These calculated values have been blurred a little, so none is exact

| formula | case | functional | remark | complex binding energy, Mg_Hf(-2) + Sr_Hf(-2) → Mg_Hf–Sr_Hf(-4) [eV] |
|---|---|---|---|---|
| monoclinic HfO2 | Mg on Hf's site next to Sr on Hf's site | approximate HSE06 | Mg_Hf–Sr_Hf(-4) may not be converged | -0.34 |